Estimated by a model fitted to DFT

crystal; space group; case; functional; remark; result
HfZrO4; Pc; Mg substituting for Hf paired with an O interstitial, an ordered alloy; ML-predicted HSE06; -; binding energy of the complex formed via Mg_Hf(-1) + O_i(+2) → Mg_Hf–O_i(+1) 1.67 eV
α-Al2O3; -; Ag on Al's site next to Zn on Al's site; ML-predicted HSE06; -; pair binding energy at total charge 0 0.43 eV
germanium; -; complex of a Zn atom occupying a Ge site and interstitial O; ML-estimated HSE06; -; binding energy (positive if they attract) (between neutral defects) 0.21 eV
Sc2O3; Ia-3; substitutional F on the O sublattice diffusing with a O vacancy [+3], bixbyite; surrogate HSE06; -; activation energy for migration 1.02 eV
α-quartz SiO2; -; nearest-neighbour pair of the Se_O substitutional defect and the V_O defect; ML-predicted HSE06; -; charge-neutral pair binding energy 0.64 eV
2H-MoS2; P63/mmc; W_Mo-Li_i complex; estimated HSE06; -; binding energy (positive if they attract) (W_Mo(0) + Li_i(+1) → W_Mo–Li_i(+1)) -0.13 eV
monoclinic HfO2; P21/c; nearest-neighbor pair of an O vacancy and an Ag_Hf substitution; estimated HSE06; -; pair binding energy for a Fermi level at mid-gap 2.68 eV
rock-salt MgO; -; Y on the Mg site paired with a Mg vacancy, q = -1; ML-estimated r2SCAN; -; energy barrier for diffusion (excluding formation) 2.81 eV
β-Ga2O3; -; nearest-neighbour pair of one Re atom in place of a host Ga atom and an interstitial Be atom; ML-HSE06; -; complex binding energy for total charge +5 -1.81 eV
wurtzite GaN; P63mc; Nb substituting for Ga paired with Sn at a Ga site; ML-predicted HSE06; -; binding energy of the pair in charge state +1 0.11 eV
4H-SiC; -; B on Si's site next to Be on C's site; ML-predicted HSE06; -; binding energy of the pair in charge state -1 1.29 eV
zinc-blende ZnSe; -; interstitially diffusing Sn, q = +4; surrogate r2SCAN; -; kinetic barrier to long-range diffusion 1.64 eV
anatase TiO2; -; complex of substitutional K on the Ti site and the Ta_Ti substitutional defect at nearest-neighbour separation; ML-HSE06; shallow levels aren't counted; E_C − ε(+2/+1) 2.58 eV
rutile SnO2; -; nearest-neighbor pair of calcium substituting for tin and aluminum on the tin site; ML-predicted HSE06; shallow levels aren't counted; -1/-2 ionization level above the VBM 1.52 eV
m-ZrO2; -; nearest-neighbor pair of a V_Zr vacancy and an I_O substitution; ML-estimated HSE06; -; association energy for I_O(+1) + v_Zr(0) → I_O–v_Zr(+1) 3.7 eV
silicon; -; first-neighbour pair formed by Ag on the Si sublattice and Sb on the Si sublattice; ML-predicted HSE06; -; binding energy (Fermi level at mid-gap) 0.54 eV
cubic Y2O3; Ia-3; one C atom in place of a host O atom and F on the O sublattice side by side; surrogate HSE06; -; reaction energy gain for C_O(-2) + F_O(+1) → C_O–F_O(-1) 1.01 eV
zinc-blende InP; F-43m; As on P's site next to Mg on In's site; surrogate HSE06; -; binding energy (positive if they attract) (As_P(0) + Mg_In(-1) → As_P–Mg_In(-1)) 0.03 eV
cubic BN; -; nearest-neighbor pair of a Mg_B substitution and Ba replacing a B atom; ML-predicted HSE06; -; complex binding energy for total charge -2 -0.39 eV
SiGe, ordered as zinc blende (the real alloy is random); -; nearest-neighbour pair of Ta substituting for Si and a single Co interstitial; ML-estimated HSE06; -; binding energy (positive if they attract) (Ta_Si(+1) + Co_i(+1) → Ta_Si–Co_i(+2)) -0.07 eV
zinc-blende CdTe; -; nearest-neighbour pair of an extra Ni atom between lattice sites and the Cd monovacancy; estimated HSE06; shallow levels aren't counted; transition level for -1/-2 relative to the VBM 1.24 eV
hexagonal La2O3; -; Be on La's site next to Nb on La's site; ML-HSE06; -; binding energy (positive if they attract) (between neutral defects) 3.31 eV
zinc-blende GaAs; -; V_Ga defect next to Cl at a site normally held by As; estimated HSE06; -; neutral-state association energy 3.54 eV
wurtzite BeO; P63mc, No. 186; diffusion of interstitial vanadium, q=0; ML-r2SCAN meta-GGA; -; migration barrier 1.44 eV